Estimates, from a fitted model

Columns: ML-estimated hardness [GPa]; ML-estimated highest phonon frequency [cm⁻¹]; ML-estimated volume per atom [Å³]; ML-estimated Young's modulus [GPa]; ML-estimated melting temperature [kelvin]
Tl3LiTe5 = 0.81, 263, 31.4, 24, 662
SnAg2Yb2S6 = 2.27, 337, 22.1, 60, 1289
CdBiCl3 = 0.69, 255, 27.6, 27, 639
Ti0.47Hf0.53C = 27.4, 650, 11.68, 440, 3580
Pt0.98Pd0.02Sn0.85Sb0.12Bi0.035 [P63/mmc] = 5.8, 207, 19.66, 120, 1319
CaP6 = 4.48, 529, 20.8, 64, 1037
Eu3Y2Lu5O15 = 10.1, 651, 13.92, 190, 2452
Sn8Fe11 [Pnma] = 3.92, 264, 16.24, 120, 1200
As0.1Sb0.9 = 0.84, 166, 29.3, 60, 784
Pb12Sc = 0.50, 125, 29.4, 30, 594
Sr3N = 1.22, 283, 36.8, 18, 1038
GdAl4 = 3.60, 359, 19.62, 110, 1423
Hf3Mo7 = 6.3, 317, 17.68, 210, 2593
C0.98N0.02 = 65, 1551, 7.32, 536, 2139
PrSi6 = 7.9, 473, 19.73, 120, 1255
W0.3Cr2.7O4 = 20.4, 692, 10.02, 260, 2263
PbRh5 = 2.58, 236, 15.28, 200, 1654
CeAl6 = 4.50, 386, 19.77, 120, 1497
RuLa3 = 1.69, 160, 30.6, 40, 1029
V0.25Mo0.75 = 4.27, 293, 15.05, 290, 2456
MgN = 7.5, 882, 11.30, 190, 1601
GaBi2 = 1.03, 139, 28.7, 37, 470
CeO5 = 3.77, 1040, 14.90, 58, 932
La0.96Gd0.04H1.9 = 2.97, 1041, 15.11, 90, 1457